A fitted model's guesses for real and hypothetical materials:

When vanadium iridium beryllium boride (VIr3BeB7) (P63mc) is calculated with ML-DFT (r2SCAN), the resistivity ρ at 300 K is 18.9 μΩ cm. We ran an ML model of a dielectric-dependent hybrid with spin–orbit coupling on the β-AlGaO3–β-(AlxIn1−x)2O3 (x = 0.75) heterointerface, (010) orientation, at the in-plane lattice constant of β-Ga2O3 (remark: this method failed a lab check) and found that its conduction band lineup (β-Al1.5In0.5O3 measured from β-AlGaO3) is -0.29 eV. When Zn3CoC5Se2N8 (P-1) (at T = 300 K) is calculated with ML-r²SCAN+rVV10, the monoisotopic lattice thermal conductivity is 2.80 W/mK. When PtSn4 on ZnSe(001) is calculated with ML-r²SCAN with HSE06 band edges (remark: this method failed a lab check), the Schottky barrier to the conduction band is 0.99 eV. We ran ML-r²SCAN+rVV10 with HSE06 band edges on Fm-3m KCl(100) on P63mc BeO(11-20) and found that its valence band lineup (KCl measured from BeO) is 0.49 eV. We ran ML-r²SCAN+rVV10 with HSE06 band edges on the Fm-3m Cu(110)/Pnma SrZnO2(100) interface (remark: this method failed a lab check) and found that its Schottky barrier to the conduction band is 1.86 eV. When Cmc21 MoP2(010) on R-3 CrCl3(0001) is calculated with ML-r²SCAN+rVV10 (remark: this method failed a lab check), the ideal work of separation is 0.24 J m-2. We ran ML-r²SCAN+rVV10 with HSE06 band edges on a C2/c LaNbO4(010)/P-3m1 Ge2Sb2Te5(0001) stack and found that its valence band lineup (LaNbO4 measured from Ge2Sb2Te5) is -3.20 eV.